Estimated by a model fitted to DFT

NiSi(001)/CuBS2(101) / ML-r2SCAN+rVV10 (remark: this method failed a lab check: work of separation) / work of separation 1.75 J/m²
Hf2Ge(211)/NbPd3(101) / ML-r2SCAN+rVV10 / work of separation 4.08 J/m²
Pm-3n V3Sb(110) on Cmcm HfTe5(010) / ML-r2SCAN+rVV10 / work of separation 2.59 J/m²
Pm-3m ZrRh3(100) on P-6m2 MoP(0001) / ML-r2SCAN+rVV10 / work of separation 5.52 J/m²